Values estimated by a neural network for possibly hypothetical materials:

VGe₂/BP (001)
functional: ML-r²SCAN with HSE06 band edges
remark: this method failed a lab check
φBp: 0.87 eV